crystal & space group & functional & shear modulus [GPa] \\
\hline
Zr2Nb3In2 & R3m, rhombohedral & ML-r2SCAN & 37.6 \\